At the ML-r²SCAN+rVV10 with HSE06 band edges level, a Pt-for-Ge substitution (PtGe) in GeTe in R3m (growth conditions most conducive to defect formation) (remark: further charges may be stable) shows a formation energy with Fermi level in mid gap of 0.77 eV.